Estimated by a model fitted to DFT

Formula & Symmetry & Case & Method & Remark & Result \\
\hline
zinc blende SiGe & - & O(Si)-Mg(Si) pair, an ordered alloy & ML-predicted HSE06 hybrid DFT & shallow levels aren't counted & (2−/−) thermodynamic transition level above the valence band edge 0.9 eV \\
beta-Si3N4 & - & C(N)-Ba(Si) pair & ML-HSE06 hybrid DFT & shallow levels aren't counted & (+/2+) thermodynamic transition level above the valence band edge 0.71 eV \\
hafnium oxide HfO2 & Pca21 & Y(Hf)-Re(Hf) pair & ML-predicted HSE06 hybrid DFT & shallow levels aren't counted & (6−/5−) thermodynamic transition level above the valence band edge 5.75 eV \\
monoclinic ZrO2 & P21/c & Ti on Zr's site next to W on Zr's site & surrogate HSE06 hybrid DFT & shallow levels aren't counted & (0/+) thermodynamic transition level above the valence band edge 3.48 eV \\
gallium nitride GaN & - & Co(i)-V(Ga) pair & ML-HSE06 hybrid DFT & shallow levels aren't counted & (2−/−) thermodynamic transition level above the valence band edge 2.7 eV \\
gallium antimonide GaSb & - & Cl(Sb)-B(Ga) pair & ML-HSE06 hybrid DFT & shallow levels aren't counted & (0/+) thermodynamic transition level above the valence band edge 0.36 eV \\
indium gallium zinc oxide InGaZnO4 & P2/m & V(In)-Mn(Zn) pair, an ordered alloy & surrogate HSE06 hybrid DFT & shallow levels aren't counted & (0/+) thermodynamic transition level above the valence band edge 0.76 eV \\
aluminum arsenide AlAs & - & V(As)-Ca(Al) pair & ML-estimated HSE06 hybrid DFT & shallow levels aren't counted & (2−/−) thermodynamic transition level above the valence band edge 1.78 eV \\
HfZrO4 & Pc & Ca on Hf's site next to interstitial Cr, an ordered alloy & ML-estimated HSE06 hybrid DFT & shallow levels aren't counted & (0/+) thermodynamic transition level above the valence band edge 2.56 eV \\
zinc telluride ZnTe & - & H(i)-Ge(Zn) pair & ML-predicted HSE06 hybrid DFT & shallow levels aren't counted & (−/+) thermodynamic transition level above the valence band edge 1.42 eV \\
aluminum nitride AlN & - & Mn(i)-Hf(Al) pair & surrogate HSE06 hybrid DFT & shallow levels aren't counted & (−/0) thermodynamic transition level above the valence band edge 5.22 eV \\
Si & - & Ni(i)-Au(Si) pair & ML-predicted HSE06 hybrid DFT & shallow levels aren't counted & (0/+) thermodynamic transition level above the valence band edge 0.2 eV \\
BN & F-43m & Cu on B's site next to In on B's site & surrogate HSE06 hybrid DFT & shallow levels aren't counted & (0/+) thermodynamic transition level above the valence band edge 0.28 eV \\
β-Ga2O3 & C2/m & Fe on Ga's site next to interstitial Mn & ML-estimated HSE06 hybrid DFT & shallow levels aren't counted & (+/2+) thermodynamic transition level above the valence band edge 2.54 eV \\
romarchite (SnO) & - & V(Sn)-Ge(Sn) pair & ML-predicted HSE06 hybrid DFT & shallow levels aren't counted & (2−/−) thermodynamic transition level above the valence band edge 0.17 eV \\
theta-Al2O3 & - & F(i)-Mg(Al) pair & ML-predicted HSE06 hybrid DFT & shallow levels aren't counted & (0/+) thermodynamic transition level above the valence band edge 0.18 eV \\
2H-MoS2 & - & Cl(i)-Ga(Mo) pair & surrogate HSE06 hybrid DFT & shallow levels aren't counted & (2−/−) thermodynamic transition level above the valence band edge 0.87 eV \\
2H-WSe2 & P63/mmc & Si(W)-Cl(Se) pair & ML-estimated HSE06 hybrid DFT & shallow levels aren't counted & (−/0) thermodynamic transition level above the valence band edge 0.25 eV \\
HfSiO4 & I41/amd & Mn(Si)-Lu(Hf) pair & ML-HSE06 hybrid DFT & shallow levels aren't counted & (+/2+) thermodynamic transition level above the valence band edge 0.77 eV \\
α-quartz SiO2 & P3221 & Hf on Si's site next to Zn on Si's site & ML-HSE06 hybrid DFT & shallow levels aren't counted & (2−/−) thermodynamic transition level above the valence band edge 3.13 eV \\
4H-SiC & P63mc & Pd(C)-N(Si) pair & ML-predicted HSE06 hybrid DFT & shallow levels aren't counted & (+/2+) thermodynamic transition level above the valence band edge 0.52 eV \\
bixbyite In2O3 & - & Ga(In)-Be(In) pair & ML-HSE06 hybrid DFT & shallow levels aren't counted & (−/0) thermodynamic transition level above the valence band edge 1.27 eV \\
sinoite (Si2N2O) & - & C(i)-Cu(Si) pair & estimated HSE06 hybrid DFT & shallow levels aren't counted & (3−/2−) thermodynamic transition level above the valence band edge 5.11 eV \\
cubic Y2O3 & - & H(i)-Zn(Y) pair & ML-HSE06 hybrid DFT & shallow levels aren't counted & (+/2+) thermodynamic transition level above the valence band edge 0.57 eV \\